Machine-learning estimates, not calculations

formula & method & remark & ideal work of separation [J/m^2] \\
\hline
P4/mbm Nb3Si2(110) on I4/mmm In(110) & ML-estimated r²SCAN+rVV10 & - & 2.71 \\
Pd₄Se(001) (P4̄2₁c) grown on WSi₂(001) (I4/mmm) & ML-estimated r²SCAN+rVV10 & - & 4.5 \\
AgBr(100) (Fm3̄m) grown on RuSe₂(100) (Pa3̄) & ML-estimated r²SCAN+rVV10 & - & 1.01 \\
Pd₃Sn(100) (Pm3̄m) grown on CuAu(110) (P4/mmm) & ML-estimated r²SCAN+rVV10 & - & 3.17 \\
MoO₂(001) (P4₂/mnm) grown on NdPdBi(100) (F4̄3m) & ML-estimated r²SCAN+rVV10 & this method failed a lab check: work of separation & 1.87 \\
Ni(111) on Ta2O5(111) (B-type pentoxide structure) & ML-estimated r²SCAN+rVV10 & this method failed a lab check: a work of adhesion's change between two substrates & 1.22 \\
TmAu(100) (Pm3̄m) grown on TiRe(110) (Pm3̄m) & ML-estimated r²SCAN+rVV10 & - & 3.49 \\
Y₂C(0001) (R3̄m) grown on YAg(110) (Pm3̄m) & ML-estimated r²SCAN+rVV10 & - & 1.84 \\
ErMg(111) (Pm3̄m) grown on AgI(110) (F4̄3m) & ML-estimated r²SCAN+rVV10 & this method failed a lab check: work of separation & 1.93 \\
MgAs₄(100) (P4₁2₁2) grown on Bi₂MoO₆(100) (Pca2₁) & ML-estimated r²SCAN+rVV10 & - & 0.71 \\
Gd₂BiO₂(101) (I4/mmm) grown on TeO₂(100) (P4₁2₁2) & ML-estimated r²SCAN+rVV10 & this method failed a lab check: work of separation & 1.25 \\
Pm-3m Ni3Ge(111) on P63/mmc Na3As(0001) & ML-estimated r²SCAN+rVV10 & this method failed a lab check: work of separation & 0.9 \\
P63/mmc PtSb(10-10) on P42/mnm GeO2(110) & ML-estimated r²SCAN+rVV10 & this method failed a lab check: work of separation & 0.52 \\
YB₁₂(110) (Fm3̄m) grown on HfB₂(101̄1) (P6/mmm) & ML-estimated r²SCAN+rVV10 & - & 3.84 \\
Cmcm NiB(111) on R-3 SbI3(10-11) & ML-estimated r²SCAN+rVV10 & this method failed a lab check: work of separation & 0.58 \\
Na₃P(101̄0) (P6₃/mmc) grown on Na₃As(0001) (P6₃/mmc) & ML-estimated r²SCAN+rVV10 & - & 0.71 \\
Cu₃Au(100) (Pm3̄m) grown on KYS₂(101̄4) (R3̄m) & ML-estimated r²SCAN+rVV10 & this method failed a lab check: work of separation & 1.08 \\
P63/mcm Sc5Si3(10-10) on I4/m CsAgO(110) & ML-estimated r²SCAN+rVV10 & this method failed a lab check: work of separation & 2.01 \\
Ir(111) on TaN(10−10) (tungsten carbide structure) & ML-estimated r²SCAN+rVV10 & this method has passed no lab check, and failed one on pairs that react & 2.67 \\
FeCo(110) (Pm3̄m) grown on GdNbO₄(110) (C2/c) & ML-estimated r²SCAN+rVV10 & this method failed a lab check: work of separation & 1.24 \\
Im-3m Na(110) on Immm Sr2PdO3(001) & ML-estimated r²SCAN+rVV10 & this method failed a lab check: work of separation & 0.61 \\
Rh(001) on WSi2(001) (molybdenum disilicide structure) & ML-estimated r²SCAN+rVV10 & this method has passed no lab check, and failed one on pairs that react & 5.58 \\
CuTe(001) (Pmmn) grown on Pd₇Se₄(110) (P2₁2₁2) & ML-estimated r²SCAN+rVV10 & - & 1.03 \\
ScAl₃(100) (Pm3̄m) grown on TiTc(100) (Pm3̄m) & ML-estimated r²SCAN+rVV10 & - & 4.61 \\
P63/mmc Dy(10-10) on Pm-3m FeNi3(110) & ML-estimated r²SCAN+rVV10 & - & 3.74 \\
AgMg(110) on Sn-terminated 211 MAX-type Zr₂SnC(0001) & ML-estimated r²SCAN+rVV10 & this method has passed no lab check, and failed one on pairs that react & 1.96 \\
FeNi₃(100) (Pm3̄m) grown on V₃Sb(100) (Pm3̄n) & ML-estimated r²SCAN+rVV10 & - & 4.67 \\
P63/mcm Zr5Si3(10-10) on Fm-3m Al(111) & ML-estimated r²SCAN+rVV10 & - & 3.28 \\
Co(0001) on FeB-type TiSi(110) & ML-estimated r²SCAN+rVV10 & this method has passed no lab check, and failed one on pairs that react & 3.5 \\
Fe(100) (Im3̄m) grown on MoTe₂(0001) (P6₃/mmc) & ML-estimated r²SCAN+rVV10 & this method failed a lab check: work of separation & 1.23 \\
LuPO₄(100) (I4₁/amd) grown on Al₄C₃(0001) (R3̄m) & ML-estimated r²SCAN+rVV10 & - & 0.91 \\
Pt(110) (Fm3̄m) grown on KErTe₂(101̄4) (R3̄m) & ML-estimated r²SCAN+rVV10 & this method failed a lab check: work of separation & 1.97 \\